ML-r2SCAN with HSE06 band edges predicts that titanium substituting for niobium (TiNb) in triclinic BiNbO4 (#2) (at the defect's most favorable μ limit) (remark: further charges may be stable) has a formation energy with the Fermi level at midgap of -0.46 eV.
ML-r²SCAN gives tetragonal ordered Hg0.5Cd0.5BeTe2 (#82) a shear modulus of 24.1 GPa.
ML-r2SCAN+rVV10 predicts that monoclinic Cs2K3TmPaTlSe8 (#10) has an average electron effective mass of 1.85 mₑ.
ML-r2SCAN+rVV10 with HSE06 band edges predicts that TiAl(101) on LaGaO3(120) (orthorhombic perovskite structure) has a Schottky barrier to the conduction band of 1.69 eV.
ML-r²SCAN predicts that Be4Si4SbAs3P4 (Cc) (at 300 K) has an isotopically pure lattice thermal conductivity of 58 W/mK.
ML-r²SCAN gives a dilute Co impurity in fcc Rh a solution energy relative to the elemental solute of 0.16 eV.
ML-r2SCAN+rVV10 gives orthorhombic Sr2Sn (100)/tetragonal MoSi2 (110) (remark: this method failed a lab check) an interface separation energy of 1.39 J m⁻².
ML-HSE06 predicts that non-crystalline Si0.83Ti0.1Al0.07O1.631N0.222 (remark: a learned potential made the glass) has an estimated bandgap with tail states of 3.70 eV.
ML-r2SCAN+rVV10 predicts that monoclinic Na7Lu2Sb7S17 (#6) has an αV/3 at 300 K of 17.6 ×10⁻⁶ K⁻¹.
ML-HSE06 gives KSrRh3PtBi4 (P-1) an estimated bandgap energy of 0.00 eV.
ML-HSE06 predicts that orthorhombic ScAsTe (001) (#62) (from the bulk band edges) has a valence band maximum below the vacuum level of 4.99 eV.
ML-r2SCAN+rVV10 with HSE06 band edges predicts that orthorhombic SrHfO3 (010) on top of hexagonal MnTe (10-12) has a valence band discontinuity ΔEv (positive if higher in SrHfO3) of -3.63 eV.
ML-r²SCAN gives monoclinic BO2 (#12) a hole mass of 4.1 mₑ.
ML-r2SCAN+rVV10 predicts that orthorhombic RbKPtP2 (#63) has an E_f of -0.64 eV per atom.
ML-r²SCAN predicts that tetragonal CaYMg2Sn2Bi2 (#99) has a bulk elastic modulus of 45.2 GPa.
ML-r2SCAN+rVV10 gives Ti and Cd on each other's sites in RbTiCdAs2 (Cmmm) (charge: 0) a swap energy ΔE_swap for two nearby atoms of 1.20 eV.
ML-r²SCAN gives orthorhombic Ba2NiSi3 (#69) an E_f of -0.49 eV per atom.
ML-r²SCAN predicts that amorphous SiO2/HfO2 with an oxide layer of 50% Be and 50% Sn (remark: a learned potential made the glass; this method failed a lab check; the HfO2 is largely crystalline) has a change in threshold voltage of 0.024 V.
ML-r2SCAN+rVV10 predicts that monoclinic Mn(NH3)2(OH)I·H2O (#14) has an estimated bandgap energy of 3.14 eV.
ML-r2SCAN+rVV10 predicts that a film of TiN (001) on Ta-terminated TaB2 (0001) (remark: this method failed a lab check) has a work of interfacial separation per unit area of 3.08 J m⁻².
ML-r2SCAN+rVV10 with HSE06 band edges gives cubic CuBr (110) on top of monoclinic LaVO4 (011) a valence band discontinuity ΔEv (positive if higher in CuBr) of 3.08 eV.
ML-r²SCAN gives non-crystalline 29Al2O3–52.9HfO2–18.1TiO2 (mol%) (remark: a learned potential made the glass) a DC dielectric constant of 15.3.
ML-r2SCAN+rVV10 with HSE06 band edges predicts that C2/c Y2MoO6(010) on R-3c RhF3(01-12) has a valence band discontinuity ΔEv (positive if higher in Y2MoO6) of -0.17 eV.
ML-r²SCAN predicts that a Ta3Ca electrode on amorphous Al2O3 (remark: a learned potential made the glass; this method failed a lab check) has an effective work function (EWF) of 3.28 eV.